monolayer WSSe (S side down) on Ni(100) | ML-r²SCAN+rVV10 | unrelaxed work of separation 1.52 J/m²
RaSrN4 [C2], (51-2) surface | ML-PBEsol | work function 2.11 eV
MgTaPd₂ [P4/mmm] | ML-r²SCAN | plasma frequency 5.68 eV
Gd₂PtO₅ [C2/c], neutral point defect Vac_O, μ_O at the O-rich limit | ML-r²SCAN | formation energy 2.66 eV
Li₂AlZnNi₃Pt₃ [P2₁/m] | ML-r²SCAN | predicted band gap 0.00 eV
interface between Pd (001) and matlockite-structured BiOCl (001) | ML-r²SCAN+rVV10 with HSE06 band edges | electron barrier 0.13 eV
Zn2SnO4 [Pbam], (011) surface | ML-r²SCAN+rVV10 | surface energy 1.42 J/m2
interface between Ir (111) and niobium monoxide-structured NbO (110) | ML-r²SCAN+rVV10 (remark: this method failed a lab check) | work of separation 4.05 J/m²